# ML estimates for real and hypothetical materials (not calculations)

Crystal, Method, Remark, Formation energy [eV atom⁻¹]
amorphous silicon niobium oxide (Si0.93Nb0.07O2.035), ML-r2SCAN+rVV10, a learned potential made the glass, -2.97
amorphous bismuth tellurium oxide (Te/(Bi+Te) = 0.33), ML-r2SCAN+rVV10, a learned potential made the glass, -1.26
"amorphous Co-Hf (19 at.% Hf, balance Co)", ML-r2SCAN, a learned potential made the glass, -0.05
amorphous germanium strontium tantalum oxide (Ge0.82Sr0.12Ta0.06O1.91), ML-r2SCAN+rVV10, a learned potential made the glass, -1.99
amorphous B68N32 at 2.369 g/cm³, ML-r2SCAN+rVV10, a learned potential made the glass, -0.46
"amorphous Nb-Ti-Si-Zr (30 at.% Ti, 16 at.% Si and 8 at.% Zr, balance Nb)", ML-r2SCAN, a learned potential made the glass, -0.14
"amorphous AlHfZrON (25.1 at.% Al, 7.7 at.% Hf, 5.8 at.% Zr, 54.6 at.% O and 6.7 at.% N)", ML-r2SCAN+rVV10, a learned potential made the glass, -3.16
amorphous Zr68Ta21N7W4, ML-r2SCAN, a learned potential made the glass, -0.06
amorphous barium zirconium oxide (Zr/(Ba+Zr) = 0.34), ML-r2SCAN+rVV10, a learned potential made the glass, -3.30
"amorphous barium zirconium hafnium oxide (Zr/(Ba+Zr+Hf) = 0.37, Hf/(Ba+Zr+Hf) = 0.06)", ML-r2SCAN+rVV10, a learned potential made the glass, -3.39
"amorphous tantalum bismuth zirconium oxide (Bi/(Ta+Bi+Zr) = 0.27, Zr/(Ta+Bi+Zr) = 0.14)", ML-r2SCAN+rVV10, a learned potential made the glass, -2.77
"amorphous aluminum indium silicon phosphorus oxide (Si/(Al+In+Si+P) = 0.18, In/(Al+In+Si+P) = 0.17, P/(Al+In+Si+P) = 0.1)", ML-r2SCAN+rVV10, a learned potential made the glass, -2.83
amorphous aluminum tungsten oxide (Al0.86W0.14O1.71), ML-r2SCAN+rVV10, a learned potential made the glass, -3.01
"amorphous Ge-Te-As (42 at.% Te and 8 at.% As, balance Ge)", ML-r2SCAN+rVV10, a learned potential made the glass, 0.09
"amorphous Si0.175B0.825:H (20 at.% H, 1.816 g/cm3)", ML-r2SCAN+rVV10, a learned potential made the glass, 0.18
amorphous aluminum magnesium oxide (Al0.92Mg0.08O1.46), ML-r2SCAN+rVV10, a learned potential made the glass, -3.21
"amorphous zirconium silicon hafnium aluminum oxide (Si/(Zr+Si+Hf+Al) = 0.22, Hf/(Zr+Si+Hf+Al) = 0.14, Al/(Zr+Si+Hf+Al) = 0.04)", ML-r2SCAN+rVV10, a learned potential made the glass, -3.48
"amorphous Ag-S-In-Ge (23 at.% S, 12 at.% In and 1 at.% Ge, balance Ag)", ML-r2SCAN+rVV10, a learned potential made the glass, -0.08
"amorphous Fe-Co-B-Zr (16 at.% Co, 8 at.% B and 6 at.% Zr, balance Fe)", ML-r2SCAN, a learned potential made the glass, 0.05
"amorphous Ti-Ta (49 at.% Ta, balance Ti)", ML-r2SCAN, a learned potential made the glass, 0.17
"amorphous silicon germanium aluminum oxide (Ge/(Si+Ge+Al) = 0.37, Al/(Si+Ge+Al) = 0.12)", ML-r2SCAN+rVV10, a learned potential made the glass, -2.51
"amorphous Hf-Sb-As (38 at.% Sb and 16 at.% As, balance Hf)", ML-r2SCAN+rVV10, a learned potential made the glass, -0.50
"amorphous boron aluminum calcium oxide (Al/(B+Al+Ca) = 0.22, Ca/(B+Al+Ca) = 0.04)", ML-r2SCAN+rVV10, a learned potential made the glass, -2.71
"amorphous Te-Zr (43 at.% Zr, balance Te)", ML-r2SCAN+rVV10, a learned potential made the glass, -0.69